amorphous Si14Ga10Se76 / an ML model of a learned potential / ρ 3.8 g cm⁻³
a-AlSiYOxNy (Al:Si:Y = 49:46:5, O:N = 78:22) / an ML model of a learned potential / ρ 2.9 g cm⁻³